| formula | space group | case | theory | remark | result |
|---|---|---|---|---|---|
| SeO2 (2L) | - | - | ML-r2SCAN+rVV10 | this method failed a lab check | work of separation 0.340 J/m² |
| TaHf7 | Fm-3m | - | ML-r²SCAN | - | bulk modulus 112 GPa |
| Pb3Zn/ZrO2 | - | - | ML-r²SCAN | a learned potential made the glass | unrelaxed work of separation 0.29 J/m² |
| Pbam Ru5Si3(110) on Fm-3m CaO(100) | - | - | ML-r2SCAN+rVV10 with HSE06 band edges | this method failed a lab check | electron barrier 2.23 eV |
| P4/mmm TiAl(101) on Fm-3m Pd(110) | - | - | ML-r2SCAN+rVV10 | this method failed a lab check | work of separation 5.09 J/m² |
| InGaAs (In content 12.5%)/InGaAs (In content 18.75%) heterojunction, strained to InP (110) | - | - | ML-HSE06 with spin–orbit coupling | this method failed a lab check | electron barrier from the first layer into the second 0.00 eV |
| Nb1 Se4 W1 | P-6m2 | - | ML-r2SCAN+rVV10 | - | energy of formation -0.79 eV/atom |
| S4 Ti3 | Cmmm | - | ML-GGA-PBEsol | - | phonon-limited resistivity at 300 K 46.4 μΩ cm |
| TiZnPt2 | R-3m | neutral Pt vacancy, Pt-rich | ML-r²SCAN | - | defect formation energy 2.08 eV |
| amorphous Mg58Al36V6 oxide | - | - | ML-HSE | a learned potential made the glass | estimated gap with tail states 4.47 eV |
| (10-10) F6 Sn1 Sr1 surface | R-3m | from the bulk band edges | ML-HSE | - | ionization energy 11.13 eV |
| InAlAs2(110) covered by Co2Si | - | - | ML-r²SCAN | - | interface energy 1.54 J/m² |